| crystal | space group | system | functional | remark | result |
|---|---|---|---|---|---|
| tetragonal Ti₄Sc₄N₇ | I4/mmm | (103) slab | ML-DFT (r2SCAN) | - | work function 2.7 eV |
| KHoMg4Se6 | P-3m1 | - | ML-DFT (r2SCAN) | 4f levels left out | predicted band gap 2.7 eV |
| NaNbO3/Ba0.5Pb0.5TiO3 on NaNbO3(001) | - | - | an ML model of a dielectric-dependent hybrid+SOC | this method failed a lab check | electron barrier from the first layer into the second 0.1 eV |
| rhombohedral HfK₂Te₃O₁₂ | R3̄m | - | ML-DFT (r2SCAN) | - | energy of formation -1.8 eV/atom |